| Compound | Space group | Method | C66 [GPa] |
|---|---|---|---|
| La6V27BiTe2 | P4/mmm | ML-r²SCAN | 41.0 |
| P3 Sb1 Se2 Y6 | #12 | ML-r²SCAN | 45.0 |
| Sc2MgYC | P4/mmm | ML-r²SCAN | 59.7 |
| Ca-Ag-Sn compound Ca2AgSn2 | #12 | ML-r²SCAN | 28.4 |
| Y-Pd compound Y2Pd | #62 | ML-r²SCAN | 24.3 |
| Mg5Se4O | Immm | ML-r²SCAN | 52.8 |
| lithium protactinium uranium sulfide (LiPaU2S4) | #10 | ML-r²SCAN | 46.3 |
| Cd2HfSnN4 | P2/m | ML-r²SCAN | 92.8 |
| SrRhMg | C2/m | ML-r²SCAN | 23.6 |
| barium magnesium tin germanide (BaMgSnGe2) | #119 | ML-r²SCAN | 29.1 |
| Ba2Zn6RhAu3 | P4/mmm | ML-r²SCAN | 13.2 |
| Al1 Ga2 Ir2 Pt1 Ti3 | #38 | ML-r²SCAN | 97.4 |
| yttrium manganese boride (YMn4B4) | #142 | ML-r²SCAN | 141.4 |
| vanadium ruthenium telluride (V3Ru4Te) | #47 | ML-r²SCAN | 100.3 |
| kukharenkoite-(La) (Ba2La(CO3)3F) | - | ML-r²SCAN | 33.6 |
| Hg-Ir-Zn compound HgIr2Zn2 | #139 | ML-r²SCAN | 48.6 |
| Ba-Pd-Ag-Al compound Ba2Pd3AgAl4 | #115 | ML-r²SCAN | 7.0 |
| O15 P5 Ta1 | #11 | ML-r2SCAN+U+rVV10 | 26.3 |
| Y4ZnGa3 | P4/mmm | ML-r²SCAN | 54.5 |
| strontium iridium oxide (Sr2Ir3O10) | #12 | ML-r²SCAN | 53.6 |
| Co1 Ga21 Hf2 Ni14 Sr14 | #12 | ML-r²SCAN | 32.7 |
| magnesium arsenide (MgAs2) | #98 | ML-r²SCAN | 26.9 |
| Br1 K1 N3 | #11 | ML-r²SCAN | 9.2 |
| NbIrRhHf | Pmmm | ML-r²SCAN | 107.7 |